Properties predicted by machine learning (not first-principles results)

C16H12N2SeCr (space group P-1)
functional: ML-r2SCAN+rVV10 shifted to the HSE06 gap
long-wavelength birefringence: 0.35

ordered K0.125Rb0.875CuP (space group P1)
functional: ML-r2SCAN+rVV10 shifted to the HSE06 gap
long-wavelength birefringence: 0.45